MgLi2SiSe4 (#82) by ML-DD-r²SCANH with spin-orbit coupling -> DD-r2SCANH minimum direct gap minus fundamental gap 0.012 eV
Ca2SrGeS4 (#6) by ML-DD-r²SCANH with spin-orbit coupling -> DD-r2SCANH minimum direct gap minus fundamental gap 0.007 eV
InNdCaO4 (#14) by ML-DD-r²SCANH (remark: 4f levels left out) -> DD-r2SCANH minimum direct gap minus fundamental gap 0.041 eV
TiTlRb3O2F4 (#8) by ML-DD-r²SCANH with spin-orbit coupling -> DD-r2SCANH minimum direct gap minus fundamental gap 0.253 eV
scheelite-type W2LaNaO8 (#82) by ML-DD-r²SCANH -> DD-r2SCANH minimum direct gap minus fundamental gap 0.025 eV
BeGeP2 (#122) by ML-DD-r²SCANH with spin-orbit coupling -> DD-r2SCANH minimum direct gap minus fundamental gap 0.382 eV
Ti2Ca2O7 (#2) by ML-DD-r²SCANH -> DD-r2SCANH minimum direct gap minus fundamental gap 0.041 eV
CuMgHgInSe4 (I-4) by ML-DD-r²SCANH with spin-orbit coupling -> DD-r2SCANH minimum direct gap minus fundamental gap 0.000 eV
Cu12Na9K9Sb4P6 (#6) by ML-DD-r²SCANH with spin-orbit coupling -> DD-r2SCANH minimum direct gap minus fundamental gap 0.060 eV
In2Zn4N3Br5 (#6) by ML-DD-r²SCANH with spin-orbit coupling -> DD-r2SCANH minimum direct gap minus fundamental gap 0.005 eV
Ga2Te3 (#9) by ML-DD-r²SCANH with spin-orbit coupling -> DD-r2SCANH minimum direct gap minus fundamental gap 0.216 eV
SrInAlSe4 (P4/nbm) by ML-DD-r²SCANH with spin-orbit coupling -> DD-r2SCANH minimum direct gap minus fundamental gap 0.071 eV